Output of a DFT surrogate for materials that may not exist (not calculations):

Q: What does ML-r2SCAN+U give for CrSrNi2O6 (R3)?
A: The phonon contribution to the Helmholtz free energy (T = 298 K) is 39 meV per atom.

Task: estimate the ML-r2SCAN+rVV10 result for SnCs2SeS2 (C2/m).
Answer: phonon contribution to the Helmholtz free energy (T = 298 K) -61 meV per atom

Q: What does ML-DFT-r2SCAN give for Co2GeS4 (I-42m)?
A: The phonon contribution to the Helmholtz free energy (T = 298 K) is 1 meV per atom.

Task: estimate the ML-r2SCAN+U result for CuCoCrO4 (P4122).
Answer: phonon contribution to the Helmholtz free energy (T = 298 K) 54 meV per atom

Q: What does ML-r2SCAN+U give for MnNi24Zn5O30 (C2/m)?
A: The phonon contribution to the Helmholtz free energy (T = 298 K) is 36 meV per atom.

Q: What does ML-r2SCAN+rVV10 give for Ba3Sr9Zn3Te8Pt (Pna21)?
A: The phonon contribution to the Helmholtz free energy (T = 298 K) is -67 meV per atom.

Q: What does ML-DFT-r2SCAN give for MnNiSi (I4mm)?
A: The phonon contribution to the Helmholtz free energy (T = 298 K) is 9 meV per atom.

Q: What does ML-DFT-r2SCAN give for HfMgGa5 (P4/mmm)?
A: The phonon contribution to the Helmholtz free energy (T = 298 K) is -37 meV per atom.

Q: What does ML-DFT-r2SCAN give for RbSm(CO3)2 (C2/c)?
A: The phonon contribution to the Helmholtz free energy (T = 298 K) is 63 meV per atom.

Task: estimate the ML-DFT-r2SCAN result for Hf3YN3 (P6/mmm).
Answer: phonon contribution to the Helmholtz free energy (T = 298 K) 20 meV per atom

Task: estimate the ML-r2SCAN+rVV10 result for Al6TeAs2SeO4 (Pc).
Answer: phonon contribution to the Helmholtz free energy (T = 298 K) 28 meV per atom

Task: estimate the ML-r2SCAN+rVV10 result for Ba5As4 (Cmce).
Answer: phonon contribution to the Helmholtz free energy (T = 298 K) -65 meV per atom

Task: estimate the ML-r2SCAN+rVV10 result for Cu2VNb2Sm2S10 (P-1).
Answer: phonon contribution to the Helmholtz free energy (T = 298 K) -5 meV per atom

Q: What does ML-r2SCAN+rVV10 give for SnRb4Cl6 (R-3c)?
A: The phonon contribution to the Helmholtz free energy (T = 298 K) is -63 meV per atom.

Task: estimate the ML-DFT-r2SCAN result for Bi5Dy (P21/m).
Answer: phonon contribution to the Helmholtz free energy (T = 298 K) -92 meV per atom

Q: What does ML-DFT-r2SCAN give for TiSb12O20 (Fd-3m)?
A: The phonon contribution to the Helmholtz free energy (T = 298 K) is 17 meV per atom.

Task: estimate the ML-DFT-r2SCAN result for AlNd3Ge7Te9S7 (P63).
Answer: phonon contribution to the Helmholtz free energy (T = 298 K) -38 meV per atom

Task: estimate the ML-r2SCAN+rVV10 result for ZrAuKTe3 (P21/m).
Answer: phonon contribution to the Helmholtz free energy (T = 298 K) -62 meV per atom

Task: estimate the ML-DFT-r2SCAN result for CoCuRhSe2S2 (P21/c).
Answer: phonon contribution to the Helmholtz free energy (T = 298 K) -5 meV per atom

Q: What does ML-r2SCAN+rVV10 give for AlGa3Ag4Te6O2 (P212121)?
A: The phonon contribution to the Helmholtz free energy (T = 298 K) is -39 meV per atom.

Q: What does ML-DFT-r2SCAN give for IrSrF6 (P312)?
A: The phonon contribution to the Helmholtz free energy (T = 298 K) is 2 meV per atom.

Task: estimate the ML-DFT-r2SCAN result for Au5Pd6Ta (Pmmm).
Answer: phonon contribution to the Helmholtz free energy (T = 298 K) -49 meV per atom

Task: estimate the ML-r2SCAN+U result for ScNiMoO6 (P42nm).
Answer: phonon contribution to the Helmholtz free energy (T = 298 K) 46 meV per atom

Task: estimate the ML-DFT-r2SCAN result for WMgScNaO6 (P2).
Answer: phonon contribution to the Helmholtz free energy (T = 298 K) 45 meV per atom

Task: estimate the ML-DFT-r2SCAN result for Co2BaSe4 (Fd-3m).
Answer: phonon contribution to the Helmholtz free energy (T = 298 K) -26 meV per atom

Task: estimate the ML-DFT-r2SCAN result for Na2Be2OSe2 (I4/mmm).
Answer: phonon contribution to the Helmholtz free energy (T = 298 K) 16 meV per atom

Q: What does ML-r2SCAN+rVV10 give for CaBr2 (P-3m1)?
A: The phonon contribution to the Helmholtz free energy (T = 298 K) is -49 meV per atom.

Task: estimate the ML-r2SCAN+rVV10 result for Bi9Cd3NaCs2 (P-1).
Answer: phonon contribution to the Helmholtz free energy (T = 298 K) -94 meV per atom

Task: estimate the ML-r2SCAN+rVV10 result for BaTe2 (I4/mcm).
Answer: phonon contribution to the Helmholtz free energy (T = 298 K) -76 meV per atom

Q: What does ML-DFT-r2SCAN give for InBa2O3Br (P4/nmm)?
A: The phonon contribution to the Helmholtz free energy (T = 298 K) is -16 meV per atom.

Q: What does ML-r2SCAN+U give for ZrCu2Ba3O9 (P-3m1)?
A: The phonon contribution to the Helmholtz free energy (T = 298 K) is 16 meV per atom.

Q: What does ML-DFT-r2SCAN give for Ta6B2C3 (P-1)?
A: The phonon contribution to the Helmholtz free energy (T = 298 K) is 38 meV per atom.